Predictions of a model fitted to DFT for known or invented materials (not first-principles results)

According to ML-DFT (r2SCAN), Zr3HfC4 in Cmmm, orthorhombic has a bulk modulus K of 235 GPa.
According to ML-hybrid DFT (HSE06), Tl(BF4)F in P-1, triclinic has a predicted band-gap energy of 4.16 eV.
At the ML-DFT (r2SCAN) level, In3ScS3 in R-3 shows a high-frequency relative permittivity of 11.2.
At the ML-DFT (r2SCAN) level, F-doped Ni at 750 K shows a ΔG_seg (bulk → GB) of -1.43 eV.
At the ML model of the study of a defect (r²SCAN+rVV10, against HSE06's band edges) level, aluminum substituting for indium (Al_In) in InGa2Te3 in C2/m, monoclinic (remark: further charges may be stable) shows a ΔEf of the defect at midgap under optimal growth conditions for its formation of 0.07 eV.
According to ML-r²SCAN+rVV10, C10H10CuN2O6P2 in P-1, triclinic has a shear modulus of elasticity of 10.3 GPa.
According to ML-r²SCAN+rVV10, glassy Y0.43Si0.37B0.2O1.685 (remark: a learned potential made the glass) has a Young's modulus (Y) of 86 GPa.
According to ML-r²SCAN with HSE06 band edges, arsenic substituting for nitrogen (As_N) in Al3O3N in R-3m, rhombohedral (growth conditions giving the lowest defect formation energy) (remark: further charges may be stable) has an E_form (EF at midgap) of 4.40 eV.
According to ML-r²SCAN+U, spiroffite (Mn2Te3O8) has an effective hole mass of 11.3 m₀.
According to ML-DD-RSH-CAM, Al on Be's site in BeCdSn2As4 in I-4 (remark: further charges may be stable) has an ε(+1/0) − Ev of 0.86 eV.
According to ML-r²SCAN+rVV10, glassy Zn0.5Ge0.32B0.18O1.41 (remark: a learned potential made the glass) has a material density of 4.56 g/cm3.
At the ML model of the study of adsorption in HSE06+D4 (starting from r²SCAN's structures) level, the (12-31) surface of Sn3SiO5 in P-6 shows a ΔE_ads of O (HSE06-D4) of 1.57 eV.